Values estimated by a neural network for possibly hypothetical materials (not first-principles results):

formula; symmetry; method; index of refraction n for 589 nm light
LaMoN3; Pmc21; ML-r2SCAN shifted to the HSE06 gap; 3.52